{"compound": "Mg4MnO5", "space_group": "No. 87", "system": "Mg_Mn", "method": "ML-hybrid DFT (HSE06)", "remark": "further charges may be stable", "(+1/0) CTL above the VBM [eV]": 0.5}
{"compound": "AgInSr2Te4", "space_group": "No. 121", "system": "Sr_Ag", "method": "ML-hybrid DFT (HSE06)", "remark": "further charges may be stable", "(+1/0) CTL above the VBM [eV]": 1.7}